Estimated by a model fitted to DFT

HfO2 (Pca21), S on O's site next to Ta on Hf's site | ML-HSE | binding energy E_b (energy cost of separating the pair) for E_F at midgap: 0.37 eV
alpha-quartz SiO2, complex formed by substitutional Ge on the Si site and substitutional Li on the Si site | ML-estimated HSE | binding energy E_b (energy cost of separating the pair) for E_F at the CBM: -0.39 eV
β-Ga2O3 (C2/m), Cu on Ga's site next to F on O's site | ML-estimated HSE | binding energy E_b (energy cost of separating the pair) for Cu_{Ga} (q = 0) + F_{O} (q = +1) ⇌ (Cu_{Ga}–F_{O}) (q = +1): 0.51 eV
α-GaN, complex formed by substitutional Br on the N site and substitutional Se on the N site | ML-estimated HSE | binding energy E_b (energy cost of separating the pair) for Br_{N} (q = 0) + Se_{N} (q = +1) ⇌ (Br_{N}–Se_{N}) (q = +1): 0.03 eV
4H-SiC, complex formed by substitutional Au on the C site and substitutional Sc on the Si site | ML-HSE | binding energy E_b (energy cost of separating the pair) for Au_{C} (q = 0) + Sc_{Si} (q = -1) ⇌ (Au_{C}–Sc_{Si}) (q = -1): 0.93 eV
ordered Hf0.5Zr0.5O2 (Pc), complex formed by substitutional Ag on the Hf site and substitutional As on the O site, ordered alloy | estimated HSE | binding energy E_b (energy cost of separating the pair) for Ag_{Hf} (q = -1) + As_{O} (q = +5) ⇌ (Ag_{Hf}–As_{O}) (q = +4): 3.89 eV